# Estimates from a network trained on simulations for possibly hypothetical materials (not simulated directly)

We ran ML-r2SCAN+rVV10 on monolayer ZrSe3 on Mo(111) and found that its unrelaxed work of adhesion is 3.75 J m-2. When the Cu (110)/monolayer SnSe2 junction is calculated with ML-r2SCAN+rVV10, the unrelaxed work of adhesion is 3.69 J m-2. When monolayer MoSSe (S side down) on ZrC(100) is calculated with ML-r2SCAN+rVV10, the unrelaxed work of adhesion is 0.64 J m-2. We ran ML-r2SCAN+rVV10 on monolayer PtSe2 on MoSi2(110) and found that its unrelaxed work of adhesion is 1.13 J m-2. We ran ML-r2SCAN+rVV10 on monolayer WSi2N4 on Cu(111) and found that its unrelaxed work of adhesion is 0.45 J m-2. We ran ML-r2SCAN+rVV10 on the VTe2/monolayer SnO junction and found that its unrelaxed work of adhesion is 0.23 J m-2. We ran ML-r2SCAN+rVV10 on the NiTe2/monolayer BiOCl junction and found that its unrelaxed work of adhesion is 0.23 J m-2. When the WSi2 (110)/monolayer MoSe2 junction is calculated with ML-r2SCAN+rVV10, the unrelaxed work of adhesion is 0.84 J m-2. We ran ML-r2SCAN+rVV10 on monolayer WSi2N4 on WSi2(110) and found that its unrelaxed work of adhesion is 0.38 J m-2. We ran ML-r2SCAN+rVV10 on the Ru (11-20)/monolayer arsenene junction and found that its unrelaxed work of adhesion is 4.71 J m-2. We ran ML-r2SCAN+rVV10 on the Re (0001)/monolayer InSe junction and found that its unrelaxed work of adhesion is 2.33 J m-2. When the AuIn2 (111)/monolayer PtTe2 junction is calculated with ML-r2SCAN+rVV10, the unrelaxed work of adhesion is 0.62 J m-2.